Be4Nb2Co3Si4 (I4/mmm, no. 139) by ML-DFT-r2SCAN -> resistivity at 300 K 25.0 μΩ cm